{"formula": "Ag2Y2Zn15 intermetallic", "sg": "C2/c, no. 15", "xc": "ML-r2SCAN+rVV10", "rigidity modulus [GPa]": 51}
{"formula": "LiMg2AlTe4", "sg": "I-4", "case": "Li migration by the interstitial mechanism, charge: 1, path: the easiest", "xc": "ML-r2SCAN on a learned potential's paths", "activation energy for migration [eV]": 0.42}